These calculated values have been blurred a little, so none is exact.

Approximate r2SCAN puts the segregation free energy at grain boundaries (ΔF_seg) for In solute in hcp Co at 600 K at about -0.5 eV.
Density functional theory with approximate HSE06 puts the pairing energy (neutral pair from neutral constituents, positive = bound) for the Fe_Ga–S_N complex in GaN (gallium nitride) at about 1.3 eV.
In this work, the solute energy relative to the main interface site (Si site, third atomic layer on the Si side) for Sn substituting for Si at the interface between GaP and the Si(001) substrate (1.69×10¹⁴ per cm²) at the approximate r2SCAN level is 0.09 eV.
We consider the V_O–V_O complex in monoclinic zirconia, for which the approximate HSE06 (0/-1) defect level above the top of the valence band is 4.65 eV.
Based on approximate r2SCAN, the E_b (solute–vacancy, positive = attractive) for the niobium–vacancy pair moving on the gold sublattice in Au (gold) is estimated at about 0.19 eV.
Result for a substitutional Ge impurity (Al or Ga site) at the Al₀.₅Ga₀.₅As/GaAs(001) interface (0.78×10¹⁴ per cm²), approximate r2SCAN level, E(solute at interface) − E(solute in bulk Al₀.₅Ga₀.₅As): 0.07 eV.
The transfer energy from bulk Si to bulk Si₀.₅Ge₀.₅ that approximate r2SCAN assigns to a substitutional P impurity (Ge or Si site) at the Si₀.₅Ge₀.₅-on-Si(110) interface (1.19×10¹⁴ per cm²) (remark: the alloy is an ordered stand-in) is about 0.03 eV.
For a system consisting of the Hf_Al–Hf_Al complex in AlN (aluminum nitride), the approximate HSE06 (-1/-2) defect level below the bottom of the conduction band is about 0.3 eV.
Here the segregation energy relative to bulk germanium for S substituting for Ge at the interface between GaAs and the Ge(110) substrate (1.46×10¹⁴ per cm²) (remark: another sort of site lies lower) is given by approximate r2SCAN as -0.4 eV.
The table lists the approximate r2SCAN (0/-1) defect level above the top of the valence band for the Sn_Ga–V_Ga complex in GaAs (gallium arsenide) (remark: Sn_Ga–v_Ga can rearrange into a lower defect) as 0.33 eV.
Note on the P-for-Ge substitution at plane 3, site 4 (3 Ge + 1 Si coordination) in a-Ti₀.₅₀(Si,Ge)0.50-on-Si₀.₅Ge₀.₅ contact sample 4: change in electron Schottky barrier height with approximate r2SCAN (VASP, relaxed) is -0.2 eV.
